compound & space group & functional & result \\
\hline
Ba$_{5}$Bi$_{2}$OTe & #123 & ML-r2SCAN+rVV10 & effective hole mass parallel to the ab plane 0.22 m_e \\
ScMg$_{4}$Ir$_{5}$ & #55 & ML-r²SCAN & elastic constant C$_{13}$ 111 GPa \\